Calculated results with some random noise added

A defect pair of substitutional O on the N site and substitutional Sc on the Al site (O$_{\mathrm{N}}$–Sc$_{\mathrm{Al}}$) in wurtzite AlN [#186] was studied in approximate HSE06, where its (0/−1) thermodynamic transition level below the conduction band edge equals 0.26 eV.
A defect pair of substitutional Ta on the Hf site and substitutional Y on the Zr site (Ta$_{\mathrm{Hf}}$–Y$_{\mathrm{Zr}}$) in ordered Hf$_{0.5}$Zr$_{0.5}$O$_{2}$ [#7] (an ordered alloy) was studied in approximate HSE06 (remark: some electrons of Ta_Hf–Y_Zr(-3) may be the host's own), where its (−1/−3) thermodynamic transition level below the conduction band edge equals 0.15 eV.
Within approximate HSE06, a defect pair of substitutional P on the Si site and antisite Si on the Hf sublattice (P$_{\mathrm{Si}}$–Si$_{\mathrm{Hf}}$) in zircon-type HfSiO$_{4}$ (remark: P_Si–Si_Hf(-4) may not be converged; P_Si–Si_Hf(-5) can rearrange into a lower defect; P_Si–Si_Hf(-5) may not be converged; the host may rearrange around P_Si–Si_Hf(-4)) is found to have a (−4/−5) thermodynamic transition level below the conduction band edge of 1.12 eV.
Substitutional C on the Si site (C$_{\mathrm{Si}}$) in β-Si$_{3}$N$_{4}$ was studied in approximate HSE06, where its (+1/0) thermodynamic transition level below the conduction band edge equals 5.19 eV.
Ge on La's site next to Ge on La's site in hexagonal La2O3 [P-3m1] was studied in approximate HSE06, where its (+2/0) thermodynamic transition level below the conduction band edge equals 2.59 eV.